Surrogate-model predictions

| compound | method | work of separation (WoS) [J/m²] |
|---|---|---|
| Pa-3 RuS2(100) on I4/mmm XeF2(101) | estimated r²SCAN+rVV10 | 0.9 |
| TiAl(110) [P4/mmm] deposited on Ni3Sn4(20-1) [C2/m] | estimated r²SCAN+rVV10 | 2.7 |